Properties predicted by machine learning for real and hypothetical materials (not simulated directly)

LaAlHfOxNy glass (La:Al:Hf = 50:29:21, O:N = 15:85) by ML-r2SCAN+rVV10 (remark: a learned potential made the glass) → Young modulus 99 GPa
Y17Se24 [I-4], (312) surface by ML-RPBE → energy of chlorine adsorption with the revised Perdew–Burke–Ernzerhof (RPBE) functional -2.53 eV
IrRuBr8 [P2/m] by ML-r2SCAN+rVV10 → effective hole mass 3.4 m_0
monolayer WSe2 on W(111) by ML-r2SCAN+rVV10 with HSE06 band edges (remark: this method failed a lab check) → barrier height ΦBn 0.70 eV